SrAg₂GeS₄(010) surface in I222, no. 23, from the bulk band edges by ML-HSE06 => ionization potential (IP) 5.31 eV
Ta₆Zn₄Cd₂O₂₁ in P1, no. 1 by ML-r2SCAN, quasi-harmonic to first order => average linear CTE at room temperature (r2SCAN) 6.2 ×10⁻⁶ K⁻¹
InGa3Te4 in P21/c, Te vacancy, in the growth that favours it most by ML-r2SCAN+rVV10 with HSE06 band edges (remark: further charges may be stable) => midgap formation energy 1.30 eV
SrZrO₃/BaSn₀.₅Ge₀.₅O₃ heterojunction on a (001) LaGaO₃ substrate by an ML model of a dielectric-dependent hybrid+SOC (remark: this method failed a lab check) => Ev(SrZrO₃) - Ev(BaSn₀.₅Ge₀.₅O₃) -0.17 eV
MgTe/Hg0.5Mg0.5S0.25Te0.75 on ZnTe(001) by ML-HSE06+SOC (remark: this method failed a lab check) => Ev(MgTe) - Ev(Hg₀.₅Mg₀.₅S₀.₂₅Te₀.₇₅) -0.43 eV
Y₂Mg₂Ti₄Cr₃O₂₂ in C222, no. 21 by ML-r2SCAN => r2SCAN-calculated ε_inf 4.88
ordered Mg₀.₂₅Hg₀.₅Cd₀.₂₅Te in I4̄2m, no. 121, Sm(Hg) by ML-r2SCAN+rVV10 with HSE06 band edges (remark: further charges may be stable; 4f levels left out) => ε(+1/0) − Ev 1.13 eV
CuIn₂Si₂N₅ in P2₁, no. 4 by ML-r2SCAN => formation energy per atom -0.57 eV atom⁻¹
amorphous Si₀.₆₁Ti₀.₃₉O₁.₇₄₂N₀.₁₇₂ by ML-r2SCAN (remark: a learned potential made the glass) => predicted band gap including tail states 2.54 eV
TiO₂(110) (P4₂/mnm) on cubic Li₃NbO₄(110) by ML-r2SCAN+rVV10 (remark: this method failed a lab check) => ideal work of separation 0.91 J/m^2
In2GeNb12O33 in Cmmm, (010) surface by ML-r2SCAN => ionization potential (IP) 6.04 eV
Al₄Sn₃Au₂Se₉ in P3, no. 143, Al(Sn), in the growth environment that most promotes this defect by ML-r2SCAN+rVV10 with HSE06 band edges (remark: further charges may be stable) => midgap formation energy 1.28 eV